Surrogate-model predictions

| formula | theory | remark | work of separation W_sep [J/m²] |
|---|---|---|---|
| Zr(0001)/LaPO4(010) | estimated r²SCAN+rVV10 | this method failed a lab check: a work of adhesion's change between two substrates | 1.06 |
| P-421c Pd4S(110) on I4/mmm TiGa3(001) | estimated r²SCAN+rVV10 | - | 3.51 |
| TiN(100) [Fm-3m] grown on Sc2C(0001) [P-3m1] | estimated r²SCAN+rVV10 | - | 2.39 |
| Tl(10-11) [P6_3/mmc] grown on Bi2GeO5(110) [Cmc2_1] | estimated r²SCAN+rVV10 | this method failed a lab check: work of separation | 0.7 |
| Li(110)/B-terminated MgB2(0001) | estimated r²SCAN+rVV10 | this method has passed no lab check, and failed one on pairs that react | 4.25 |
| Pbca PdSe2(001) on Pnma CsPbBr3(010) | estimated r²SCAN+rVV10 | - | 0.36 |
| Pt3Si(110) [C2/m] grown on Pd2Si(11-21) [P-62m] | estimated r²SCAN+rVV10 | - | 3.25 |
| Ir(001)/LiTaO3(11−20) | estimated r²SCAN+rVV10 | this method failed a lab check: a work of adhesion's change between two substrates | 1.75 |
| CoGa(111) [Pm-3m] grown on Os(0001) [P6_3/mmc] | estimated r²SCAN+rVV10 | - | 4.63 |
| Cu2GeS3(010) [Cc] grown on CaCN2(01-12) [R-3m] | estimated r²SCAN+rVV10 | - | 0.96 |
| Al(100) [Fm-3m] grown on BaTiO3(100) [Amm2] | estimated r²SCAN+rVV10 | this method failed a lab check: work of separation | 1.84 |
| Ti5Si4(101) [P4_12_12] grown on Na2S(110) [Fm-3m] | estimated r²SCAN+rVV10 | this method failed a lab check: work of separation | 1.01 |
| PtSn(10-11) [P6_3/mmc] grown on YPd3(110) [Pm-3m] | estimated r²SCAN+rVV10 | - | 3.04 |
| LiPb(11-20) [R-3m] grown on Be(0001) [P6_3/mmc] | estimated r²SCAN+rVV10 | - | 1.39 |
| W(100) [Pm-3n] grown on PrMg(100) [Pm-3m] | estimated r²SCAN+rVV10 | - | 3.23 |
| AlP(110) [F-43m] grown on ThOS(001) [P4/nmm] | estimated r²SCAN+rVV10 | - | 0.52 |